Compound, Symmetry, System, Method, Remark, Acceptor level (0/-1) below E_c [eV]
magnesium scandium selenide (MgSc2Se4), "Fd-3m, #227", Li substitutional on Mg, ML-r2SCAN with HSE06 band edges, further charges may be stable, 1.95
Lu15GaO16Se8, Cm, Zn on Ga's site, ML-HSE06, further charges may be stable, 2.59
hafnium oxide (HfO2), "Pbca, #61", Nb substitutional on Hf, ML-HSE06, further charges may be stable, 1.64
Ta2Ni3O8, Pbam, Ni on Ta's site, ML-HSE06, further charges may be stable, 3.18
Sn7ZrO16, "P-1, #2", S substitutional on O, ML-r2SCAN with HSE06 band edges, further charges may be stable, 0.01
magnesium hexafluorostannate (MgSnF6), "Fm-3m, #225", F self-interstitial, ML-r2SCAN with HSE06 band edges, further charges may be stable, 4.60
SnSe2, P63mc, Fe on Sn's site, ML-r2SCAN+rVV10 with HSE06 band edges, further charges may be stable, 0.33
ScCuO2, "P2_1/m, #11", Ag substitutional on Sc, ML-HSE06, further charges may be stable, 2.68
NiHCO2, "P1, #1", Pb substitutional on Ni, ML-HSE06, further charges may be stable, 0.98
Ga7YP8, F-43m, Mg on Y's site, ML-DD-RSH-CAM, further charges may be stable, 1.87
titanium trisulfide (TiS3), "P2_1/m, #11", N substitutional on S, ML-HSE06, further charges may be stable, 0.54
Ba3SrV8O24, C2/m, interstitial V, ML-DD-RSH-CAM, further charges may be stable, 1.11
AgBO2, Cc, Be on B's site, ML-HSE06, further charges may be stable, 2.35
Ag3TaS4, "P-43m, #215", S vacancy, ML-r2SCAN+rVV10 with HSE06 band edges, further charges may be stable, 0.15
aluminum phosphide (AlP), "F-43m, #216", Pt substitutional on Al, ML-HSE06, further charges may be stable, 0.83
Ba3(O2)4, "Pmma, #51", La substitutional on Ba, ML-HSE06, further charges may be stable, 0.35